Machine-learning estimates, not calculations

At the ML-r2SCAN+rVV10 level, P-3m1 TiTe2(0001) on I4/mmm WSi2(110) shows a separation work of 1.05 J m-2.
According to ML-r2SCAN+rVV10, the TmMg(110) [Pm-3m]/ZnS(100) [F-43m] interface (remark: this method failed a lab check: work of separation) has a separation work of 2.16 J m-2.
According to ML-r2SCAN+rVV10, the HoS(100) [Fm-3m]/Nb5N6(0001) [P6_3/mcm] interface has a separation work of 1.64 J m-2.
At the ML-r2SCAN+rVV10 level, the Th(110) [Fm-3m]/ThRh3(111) [Pm-3m] interface shows a separation work of 3.81 J m-2.
According to ML-r2SCAN+rVV10, R-3m CuRhO2(01-12) on P42/mnm SnO2(101) has a separation work of 1.73 J m-2.
At the ML-r2SCAN+rVV10 level, the CdAs2(110) [I4_122]/Te2SO7(110) [Pmn2_1] interface shows a separation work of 0.74 J m-2.
At the ML-r2SCAN+rVV10 level, the NbIr3(100) [Pm-3m]/MgSe(100) [Fm-3m] interface (remark: this method failed a lab check: work of separation) shows a separation work of 2.08 J m-2.
At the ML-r2SCAN+rVV10 level, the KBr(110)–Zn(0001) interface (remark: this method failed a lab check: a work of adhesion's change between two substrates) shows an ideal work of separation (W_sep) of 0.33 J m-2.
According to ML-r2SCAN+rVV10, the TiB(210)–Cu3Au(111) interface (remark: this method has passed no lab check, and failed one on pairs that react) has an ideal work of separation (W_sep) of 3.49 J m-2.
According to ML-r2SCAN+rVV10, the Al-terminated AlB2(0001)–Pd(111) interface (remark: this method has passed no lab check, and failed one on pairs that react) has an ideal work of separation (W_sep) of 4.88 J m-2.
According to ML-r2SCAN+rVV10, the CoGa3(001) [P4_2/mnm]/TaRuSb(100) [F-43m] interface (remark: this method failed a lab check: work of separation) has a separation work of 2.96 J m-2.
At the ML-r2SCAN+rVV10 level, the LaCu2(10-11) [P6/mmm]/NbIr(101) [P4/mmm] interface shows a separation work of 2.86 J m-2.
At the ML-r2SCAN+rVV10 level, the Sr(10-10) [P6_3/mmc]/LiI(100) [Fm-3m] interface (remark: this method failed a lab check: work of separation) shows a separation work of 0.35 J m-2.
At the ML-r2SCAN+rVV10 level, the MoO3(100)–Au(001) interface (remark: this method failed a lab check: a work of adhesion's change between two substrates) shows an ideal work of separation (W_sep) of 0.5 J m-2.
At the ML-r2SCAN+rVV10 level, the PtSi(100) [Pnma]/Na(110) [Im-3m] interface shows a separation work of 1.64 J m-2.
At the ML-r2SCAN+rVV10 level, Pbca HfO2(010) on F-43m BeS(110) shows a separation work of 0.79 J m-2.
According to ML-r2SCAN+rVV10, the CrB(111) [Cmcm]/Ba2NF(01-12) [R-3m] interface (remark: this method failed a lab check: work of separation) has a separation work of 0.89 J m-2.
According to ML-r2SCAN+rVV10, the BiFeO3(11-20) [R3c]/Li2Te(110) [Fm-3m] interface has a separation work of 1.02 J m-2.
According to ML-r2SCAN+rVV10, the TiTe2(0001) [P-3m1]/CdTe(110) [F-43m] interface (remark: this method failed a lab check: work of separation) has a separation work of 0.21 J m-2.
According to ML-r2SCAN+rVV10, Ibam Ba2ZnAs2(110) on Fm-3m CaF2(111) has a separation work of 0.3 J m-2.
At the ML-r2SCAN+rVV10 level, the ScRh3(111) [Pm-3m]/CaAg(010) [Cmcm] interface shows a separation work of 2.31 J m-2.
According to ML-r2SCAN+rVV10, the NdPt2(111) [Fd-3m]/BaNiO3(10-10) [P6_3/mmc] interface (remark: this method failed a lab check: work of separation) has a separation work of 3.41 J m-2.
At the ML-r2SCAN+rVV10 level, the NiMnSb(111) [F-43m]/Y5Ge3(0001) [P6_3/mcm] interface shows a separation work of 2.44 J m-2.
At the ML-r2SCAN+rVV10 level, the KSnAs(10-10) [P6_3mc]/PrOBr(001) [P4/nmm] interface shows a separation work of 0.29 J m-2.